Estimated by a model fitted to DFT

At the ML-estimated r2SCAN+rVV10 level, the matlockite-type BaHCl(001)/cubic BAs(110) interface shows an interface separation energy of 0.25 J/m^2.

At the ML-estimated r2SCAN+rVV10 level, the hexagonal Zr5Al3C(10-11)/γ-Ni(110) interface shows an interface separation energy of 4.15 J/m^2.

At the ML-estimated r2SCAN+rVV10 level, the cubic CoSi(100)/cubic TaC(100) interface shows an interface separation energy of 2.95 J/m^2.

According to ML-estimated r2SCAN+rVV10, the rhombohedral PtTe(0001)/hexagonal BeO(10-10) interface (remark: this method failed a lab check: work of separation) has an interface separation energy of 0.32 J/m^2.

At the ML-estimated r2SCAN+rVV10 level, Pbcn W2C(101) on P213 PtAl(111) shows an interface separation energy of 4.4 J/m^2.

At the ML-estimated r2SCAN+rVV10 level, the W(110)/MnP-structured NiGe(111) interface (remark: this method has passed no lab check, and failed one on pairs that react) shows a work of interfacial separation per unit area of 4.18 J/m^2.

At the ML-estimated r2SCAN+rVV10 level, Fm-3m RbH(110) on Cmcm CaPtO3(110) shows an interface separation energy of 1.44 J/m^2.

At the ML-estimated r2SCAN+rVV10 level, the Pb(111)/trigonal boria-structured B2O3(01−11) interface (remark: this method failed a lab check: a work of adhesion's change between two substrates) shows a work of interfacial separation per unit area of 0.27 J/m^2.

At the ML-estimated r2SCAN+rVV10 level, the tetragonal Y2BiO2(001)/CrB-type NiB(110) interface shows an interface separation energy of 3.1 J/m^2.

At the ML-estimated r2SCAN+rVV10 level, P6/mmm ThIr5(11-21) on R-3c Ga2O3(10-11) (remark: this method failed a lab check: work of separation) shows an interface separation energy of 2.47 J/m^2.

At the ML-estimated r2SCAN+rVV10 level, the orthorhombic YGe(010)/cubic GaSb(110) interface (remark: this method failed a lab check: work of separation) shows an interface separation energy of 1.33 J/m^2.

According to ML-estimated r2SCAN+rVV10, P-6m2 WC(10-11) on P42/mnm GeO2(100) (remark: this method failed a lab check: work of separation) has an interface separation energy of 2.76 J/m^2.

According to ML-estimated r2SCAN+rVV10, the Pd(111)/orthorhombic perovskite-structured LaInO3(001) interface (remark: this method failed a lab check: a work of adhesion's change between two substrates) has a work of interfacial separation per unit area of 1.68 J/m^2.

According to ML-estimated r2SCAN+rVV10, the γ-Ni(100)/L12-ordered CuAu3(110) interface has an interface separation energy of 3.37 J/m^2.

According to ML-estimated r2SCAN+rVV10, the monoclinic Te2O5(100)/orthorhombic SrSi6N8(010) interface has an interface separation energy of 3.42 J/m^2.

At the ML-estimated r2SCAN+rVV10 level, the rhombohedral Pt3Te4(0001)/L12 Ni3Si(110) interface shows an interface separation energy of 2.26 J/m^2.

According to ML-estimated r2SCAN+rVV10, the face-centered cubic Ac(111)/full-Heusler Co2MnAl(100) interface has an interface separation energy of 2.94 J/m^2.

According to ML-estimated r2SCAN+rVV10, Pm-3m MgAg(100) on Pnma IrGe(011) has an interface separation energy of 2.44 J/m^2.

According to ML-estimated r2SCAN+rVV10, the hexagonal Zr5Si3(10-10)/hexagonal Ru(0001) interface has an interface separation energy of 4.84 J/m^2.

At the ML-estimated r2SCAN+rVV10 level, the hexagonal La(0001)/rhombohedral PtTe(0001) interface shows an interface separation energy of 2.16 J/m^2.

At the ML-estimated r2SCAN+rVV10 level, the rhombohedral SrCN2(01-12)/orthorhombic V2MoO8(010) interface shows an interface separation energy of 1.24 J/m^2.

At the ML-estimated r2SCAN+rVV10 level, the cubic SiC2N4(111)/rhombohedral Sr3P2O8(0001) interface shows an interface separation energy of 1.21 J/m^2.

According to ML-estimated r2SCAN+rVV10, the cubic Co2MnSi(211)/tetragonal YSi2(103) interface has an interface separation energy of 3.04 J/m^2.

According to ML-estimated r2SCAN+rVV10, the tetragonal Ba2CaWO6(001)/monoclinic AlNbO4(001) interface has an interface separation energy of 1.13 J/m^2.